Surrogate-model predictions for real and hypothetical materials (not first-principles results)

monolayer MoSe2 supported on ZrSiS was studied in ML-r2SCAN+rVV10 with HSE06 band edges (remark: this method failed a lab check), where its electron barrier equals 1.1 eV.
Within ML-r2SCAN with HSE06's shift, Si0.88Zr0.12O0.8N0.8 glass (remark: a learned potential made the glass; this method failed a lab check) is found to have a predicted Tauc gap of 3.8 eV.
BaSrAu4 [I4/mmm] was studied in ML-r2SCAN, where its phonon-limited resistivity at 300 K equals 19 μΩ cm.
Within ML-r2SCAN, the (0001) VAg2 surface [P63/mmc] is found to have a surface energy of 1.0 J/m².
SiO2–B2O3–La2O3 glass (81 mol% SiO2, 14.9 mol% B2O3, 4.2 mol% La2O3) was studied in ML-r2SCAN+rVV10 (remark: a learned potential made the glass), where its formation energy equals -2.9 eV/atom.
Within ML-r2SCAN+rVV10 with HSE06 band edges, ThCu2P2 (0001) deposited on HoN (100), lattice match 2 (remark: 4f levels left out) is found to have a valence offset (film less substrate) of 0.3 eV.
Within ML-r2SCAN+rVV10 with HSE06 band edges, cubic CdS (110) contacted by WTe2 (001) (remark: this method failed a lab check) is found to have an electron barrier of 0.4 eV.
Within ML-r2SCAN+U+rVV10, the (10-10) CsNiCl3 surface [P63/mmc] is found to have a surface energy of 0.2 J/m².
Within ML-r2SCAN, OsSbO4 [C2/m] is found to have a bulk modulus of 211 GPa.
ZrIrCu2 [I4/mmm] was studied in ML-r2SCAN, where its shear modulus equals 58 GPa.
amorphous Zr53La35Ti12 oxide was studied in ML-r2SCAN+rVV10 (remark: a learned potential made the glass), where its Young's modulus equals 110 GPa.
Within ML-r2SCAN+rVV10 with HSE06 band edges, Cu (001)/NaF (001) is found to have an electron barrier of 4.0 eV.
the (102) Ta2Zr2CuAu surface [P4/mmm] was studied in ML-r2SCAN, where its work function equals 4.1 eV.
Within ML-HSE06, PbZnCl4 [I41/amd] is found to have an electronic permittivity of 3.5.
A dilute Au impurity in Ag was studied in ML-r2SCAN, where its heat of solution from its element equals -0.1 eV.
Cr2Cu14Ni5SbO24 [P-6m2] was studied in ML-HSE06, where its predicted band gap equals 0.1 eV.